Estimates, from a fitted model

Columns: ML-estimated band-gap energy [eV]; ML-estimated Debye temperature [K]; ML-estimated volume per atom [Å³]; ML-estimated Vickers hardness H_V [GPa]
Na₃O₉Sc₂Tl₃ | 2.80 348 13.02 3.91
GdMgOP | 2.27 401 17.51 6.8
Eu0.05Sr0.95HgSnS4 | 2.58 205 25.8 1.75
Ce₀.₉₄La₀.₀₆O₁.₉₉ | 3.19 450 13.43 8.8
AuBr₄Na | 1.97 112 30.3 0.55
BaLa₂O₁₀Zr₃ (C222) | 4.81 464 14.67 9.4
Tl2Te2.3S0.7 | 0.76 115 31.8 0.59
NaS₁₀SiV₂ | 1.43 251 22.1 2.33
As₂RbSe₈Tl | 1.66 148 29.2 0.87
Fe0.9Co0.1TaO4 (P2/c) | 2.18 488 11.02 9.5
Gd₂Mn₀.₀₈CrFe₀.₉₂O₆ | 1.78 469 11.43 11.0
ordered Zn₁.₅Cd₀.₅GaAgO₄ | 2.35 321 13.14 5.1
Zn₀.₈₈Cd₀.₁₂Te | 2.17 214 28.7 1.16
Au₂O₃Tm (Pnn2) | 1.76 234 14.27 4.62
HfSe₆Ti₂ | 0.18 215 22.6 1.49
As₂Cs₃O₈Y | 5.36 275 18.95 2.78
Ba3Ag2(GeS4)2 | 2.72 238 25.1 2.19
Cd₀.₀₁TeZn₀.₉₉ | 2.26 224 28.2 1.10
C2S2NI | 3.51 155 24.1 1.46
Rb3Bi2S2 | 0.69 139 37.3 0.81
Ge₀.₃Sn₀.₇Sb₄Te₇ | 0.35 170 31.7 0.64
double perovskite AlCa₂O₆Ta | 4.96 595 11.10 13.1
Ba₄H₉I₂Ru | 2.13 201 20.0 2.19
GaAgSeS (R-3m) | 2.11 214 22.6 1.92